Surrogate-model predictions

According to estimated HSE06, Si substituting for N next to an extra, interstitial Li atom in beta-Si3N4 [P63/m] has an energy released by the reaction Si_N(-1) + Li_i(-1) → Si_N–Li_i(-2) of 0.56 eV.